A fitted model's guesses for real and hypothetical materials

| Compound | Space group | Case | Method | Energy to exchange two nearby atoms [eV] |
|---|---|---|---|---|
| Be2PtPd | Fm-3m | one beryllium and one platinum atom with their lattice sites swapped, charge: 0 | ML-DFT (r2SCAN) | 1.9 |
| Pr3Pd6Au5 | Pmmn | Pd and Au on each other's sites, charge: 0 | ML-DFT (r2SCAN) | 0.3 |
| ordered Mg0.5Hg0.5Te | R3m | one tellurium and one magnesium atom with their lattice sites swapped, charge: 0 | ML-r2SCAN+rVV10 | 3.6 |
| Ge3O13 | P1 | one germanium and one oxygen atom with their lattice sites swapped, charge: 0 | ML-DFT (r2SCAN) | 3.5 |
| ordered Cd0.5Zn0.5S | Pmc2_1 | one cadmium and one zinc atom with their lattice sites swapped, charge: 0 | ML-DFT (r2SCAN) | 0.0 |
| ordered Zn0.25Cd0.75Se | P-43m | one cadmium and one zinc atom with their lattice sites swapped, charge: 0 | ML-r2SCAN+rVV10 | 0.0 |
| Mn3As | P6_3/mmc | one manganese and one arsenic atom with their lattice sites swapped, charge: 0 | ML-DFT (r2SCAN) | 2.2 |
| B6Te3P2F24 | P41 | F and B on each other's sites, charge: 0 | ML-r2SCAN+rVV10 | 4.5 |
| CuY2S4 | P2_1/m | one sulfur and one copper atom with their lattice sites swapped, charge: 0 | ML-DFT (r2SCAN) | 2.5 |
| Zn3Ti3N | Fd-3m | one zinc and one titanium atom with their lattice sites swapped, charge: 0 | ML-DFT (r2SCAN) | 3.0 |
| calcium pyroantimonate | P2_1 | one calcium and one antimony atom with their lattice sites swapped, charge: 0 | ML-DFT (r2SCAN) | 3.3 |
| L12 Rh3V | - | one rhodium and one vanadium atom with their lattice sites swapped, charge: 0 | ML-DFT (r2SCAN) | 1.7 |
| zirconium(IV) oxide | P3 | one zirconium and one oxygen atom with their lattice sites swapped, charge: 0 | ML-DFT (r2SCAN) | 10.7 |
| Co2MoZrSi2 | Pmn2_1 | one silicon and one cobalt atom with their lattice sites swapped, charge: 0 | ML-DFT (r2SCAN) | 2.3 |
| MnGeSb2 | I-42d | one germanium and one manganese atom with their lattice sites swapped, charge: 0 | ML-r2SCAN+rVV10 | 1.0 |
| Zn2Ac | Cmmm | one actinium and one zinc atom with their lattice sites swapped, charge: 0 | ML-DFT (r2SCAN) | 2.2 |